Machine-learning estimates, not calculations

Task: estimate the ML-r2SCAN+rVV10 result for Fd-3m Si(111) on I4/mmm Ca4P2O(001).
Answer: separation work 1.36 J/m^2

Task: estimate the ML-r2SCAN+rVV10 result for P-3m1 silicon ditelluride (01-11) on R-3m RbLaO2(10-14) (remark: this method failed a lab check: work of separation).
Answer: separation work 0.51 J/m^2

Task: estimate the ML-r2SCAN+rVV10 result for Ti(0001) on CoSi(110) (FeSi structure) (remark: this method has passed no lab check, and failed one on pairs that react).
Answer: ideal work of separation (W_sep) 4.25 J/m^2

Task: estimate the ML-r2SCAN+rVV10 result for P63/mmc magnesium(0001) on C2/m scandium disilicate (110) (remark: this method failed a lab check: work of separation).
Answer: separation work 0.6 J/m^2

Task: estimate the ML-r2SCAN+rVV10 result for P63/mmc Ti2AlN(0001) on P6/mmm ytterbium disilicide (11-20).
Answer: separation work 3.2 J/m^2

Q: What does ML-r2SCAN+rVV10 give for P4/mmm TiAlN2(110) [rock salt (100)] on Cmc21 barium magnesium fluoride (010) (remark: this method failed a lab check: work of separation)?
A: The separation work is 0.61 J/m^2.

Q: What does ML-r2SCAN+rVV10 give for Fm-3m platinum(110) on R-3m RbTbSe2(0001) (remark: this method failed a lab check: work of separation)?
A: The separation work is 0.69 J/m^2.

Q: What does ML-r2SCAN+rVV10 give for Fm-3m palladium(100) on P6/mmm YCo5(10-10)?
A: The separation work is 3.91 J/m^2.

Q: What does ML-r2SCAN+rVV10 give for Pmmn ruthenium diboride (110) on Pnma Sr2Sn(001) (remark: this method failed a lab check: work of separation)?
A: The separation work is 1.86 J/m^2.

Task: estimate the ML-r2SCAN+rVV10 result for Fm-3m hafnium dodecaboride (110) on Fddd scandium(III) sulfide (001) (remark: this method failed a lab check: work of separation).
Answer: separation work 1.77 J/m^2

Task: estimate the ML-r2SCAN+rVV10 result for P63/mmc ruthenium(0001) on I4/mcm ditantalum boride (001).
Answer: separation work 5.73 J/m^2

Task: estimate the ML-r2SCAN+rVV10 result for Im-3m Nb(110) on P4/mmm PdHg(110).
Answer: separation work 3.18 J/m^2

Q: What does ML-r2SCAN+rVV10 give for I41md niobium arsenide (001) on I4/mmm Ca2ZnN2(110) (remark: this method failed a lab check: work of separation)?
A: The separation work is 3 J/m^2.

Task: estimate the ML-r2SCAN+rVV10 result for Im-3m molybdenum(111) on P21/m zirconium tritelluride (10-1).
Answer: separation work 2.59 J/m^2

Task: estimate the ML-r2SCAN+rVV10 result for a lead(001)/zinc blende-type boron nitride (110) stack (remark: this method failed its lab check).
Answer: ideal work of separation (W_sep) 0.59 J/m^2

Q: What does ML-r2SCAN+rVV10 give for Cmcm tantalum monoboride (001) on Pm-3m YAg(110)?
A: The separation work is 3.04 J/m^2.

Task: estimate the ML-r2SCAN+rVV10 result for P63/m praseodymium bromide (10-10) on P63/m silicon nitride (10-10).
Answer: separation work 0.51 J/m^2

Q: What does ML-r2SCAN+rVV10 give for P6222 niobium digermanide (0001) on P-3m1 hafnium disulfide (0001) (remark: this method failed a lab check: work of separation)?
A: The separation work is 0.79 J/m^2.

Task: estimate the ML-r2SCAN+rVV10 result for Fd-3m Ge(110) on Pbcn CaNb2O6(100).
Answer: separation work 0.49 J/m^2

Task: estimate the ML-r2SCAN+rVV10 result for Pm-3m Ca3PN(100) on I4/mmm Ca4Bi2O(001).
Answer: separation work 0.99 J/m^2

Task: estimate the ML-r2SCAN+rVV10 result for Fm-3m niobium nitride (100) on P4/nmm zirconium silicon sulfide (001).
Answer: separation work 1.26 J/m^2

Task: estimate the ML-r2SCAN+rVV10 result for Fm-3m indium monotelluride (110) on Pnnm copper diselenide (010).
Answer: separation work 0.51 J/m^2

Task: estimate the ML-r2SCAN+rVV10 result for P63/mmc scandium monotelluride (10-10) on R-3m RbTbSe2(11-20) (remark: this method failed a lab check: work of separation).
Answer: separation work 0.5 J/m^2

Task: estimate the ML-r2SCAN+rVV10 result for R-3m magnesium cyanamide (11-20) on I41/a silver pertechnetate (101).
Answer: separation work 0.76 J/m^2